Estimates for ideal, clean interfaces

estimated r²SCAN+rVV10 gives Fm-3m copper(100) covered by P63/mmc Ti2InN(10-10) an interfacial work of separation of 1.89 J/m². estimated r²SCAN+rVV10 predicts that P63/mmc Ti2AlN(0001) on R3c BiAlO3(11-20) (remark: this method failed a lab check: work of separation) has an interfacial work of separation of 4.62 J/m². estimated r²SCAN+rVV10 predicts that Cmcm nickel monoboride (111) covered by P63/mmc PtSn(10-11) has an interfacial work of separation of 2.37 J/m². estimated r²SCAN+rVV10 gives P213 ruthenium monosilicide (100) covered by I4/mmm Sr4As2O(001) an interfacial work of separation of 2.05 J/m². estimated r²SCAN+rVV10 predicts that a film of palladium(001) on fluorite-type thorium dioxide (110) (remark: this method failed a lab check: a work of adhesion's change between two substrates) has an interfacial work of separation of 1.47 J/m². estimated r²SCAN+rVV10 predicts that Pmn21 AgCu2PS4(010) covered by I4/mmm Gd2BiO2(103) (remark: this method failed a lab check: work of separation) has an interfacial work of separation of 0.78 J/m². estimated r²SCAN+rVV10 gives I-42d silver indium telluride (001) covered by P213 ruthenium monosilicide (100) an interfacial work of separation of 1.72 J/m². estimated r²SCAN+rVV10 predicts that P63mc BeO(11-20) on Fm-3m Mg2Si(110) has an interfacial work of separation of 0.37 J/m². estimated r²SCAN+rVV10 gives P4/nmm lithium hydroxide (001) covered by I-4 Ti3Ge(110) (remark: this method failed a lab check: work of separation) an interfacial work of separation of 0.92 J/m². estimated r²SCAN+rVV10 predicts that R-3m NaTmS2(10-14) covered by Fm-3m Co2MnGe(100) (remark: this method failed a lab check: work of separation) has an interfacial work of separation of 1.86 J/m². estimated r²SCAN+rVV10 gives R-3m HgIn(10-14) on P42/mnm RuO2(110) an interfacial work of separation of 1.58 J/m². estimated r²SCAN+rVV10 predicts that C2/m tantalum diantimonide (20-1) covered by Fd-3m YNi2(100) has an interfacial work of separation of 2.5 J/m². estimated r²SCAN+rVV10 gives C2/m yttrium disilicate (110) covered by P21/m niobium triselenide (10-1) (remark: this method failed a lab check: work of separation) an interfacial work of separation of 0.42 J/m². estimated r²SCAN+rVV10 predicts that a film of iron(110) on anti-CdI2-type tantalum hemicarbide (01−11) (remark: this method has passed no lab check, and failed one on pairs that react) has an interfacial work of separation of 4.34 J/m². estimated r²SCAN+rVV10 gives C2/m indium germanate (010) covered by P63/mmc sodium phosphide (0001) an interfacial work of separation of 1.96 J/m². estimated r²SCAN+rVV10 predicts that I4/mmm OsAl2(001) covered by I4/mmm TaNi2(110) (remark: this method failed a lab check: work of separation) has an interfacial work of separation of 3.82 J/m². estimated r²SCAN+rVV10 gives Fm-3m beryllium carbide (111) covered by I4/mmm titanium trialuminide (001) (remark: this method failed a lab check: work of separation) an interfacial work of separation of 2.02 J/m². estimated r²SCAN+rVV10 predicts that R-3m KErTe2(0001) covered by P63mc zinc sulfide (0001)A has an interfacial work of separation of 0.33 J/m². estimated r²SCAN+rVV10 predicts that Fm-3m LaBi(100) on Fm-3m K2SiF6(111) (remark: this method failed a lab check: work of separation) has an interfacial work of separation of 0.29 J/m². estimated r²SCAN+rVV10 predicts that Pna21 zinc chloride (010) covered by F-43m zinc telluride (110) has an interfacial work of separation of 0.5 J/m². estimated r²SCAN+rVV10 predicts that Pm-3n V3Ge(100) on Fm-3m MgO(100) (remark: this method failed a lab check: work of separation) has an interfacial work of separation of 1.19 J/m². estimated r²SCAN+rVV10 predicts that P63/mmc Mg(0001) on Cmcm NbB(111) has an interfacial work of separation of 2.53 J/m². estimated r²SCAN+rVV10 gives Fdd2 silver(III) oxide (110) covered by R-3m bismuth selenide (0001) an interfacial work of separation of 1.34 J/m². estimated r²SCAN+rVV10 gives P63/mmc WS2(0001) on Pnma LaGaO3(110) an interfacial work of separation of 0.35 J/m². estimated r²SCAN+rVV10 predicts that P63/mmc carbon(0001) covered by I4/m Hf5Te4(110) has an interfacial work of separation of 0.38 J/m². estimated r²SCAN+rVV10 gives La(001) on Sc-ended ScB2(0001) (aluminium diboride structure) (remark: this method has passed no lab check, and failed one on pairs that react) an interfacial work of separation of 1.9 J/m². estimated r²SCAN+rVV10 gives Cmc21 Zn2PN3(100) covered by Pm-3m YbHg(110) (remark: this method failed a lab check: work of separation) an interfacial work of separation of 1.58 J/m². estimated r²SCAN+rVV10 gives F-43m indium antimonide (100) covered by Fm-3m lanthanum phosphide (100) an interfacial work of separation of 0.72 J/m². estimated r²SCAN+rVV10 gives R-3m RbHoS2(0001) covered by P-3m1 tantalum hemicarbide (10-10) (remark: this method failed a lab check: work of separation) an interfacial work of separation of 0.4 J/m². estimated r²SCAN+rVV10 predicts that Fm-3m rubidium chloride (100) covered by Fm-3m protactinium nitride (100) (remark: this method failed a lab check: work of separation) has an interfacial work of separation of 0.41 J/m². estimated r²SCAN+rVV10 predicts that Im-3m Mo(110) on R-3m HgIn(10-14) has an interfacial work of separation of 2.56 J/m². estimated r²SCAN+rVV10 predicts that Cmcm thallium iodide (001) covered by Pa-3 MgSe2(110) has an interfacial work of separation of 0.72 J/m².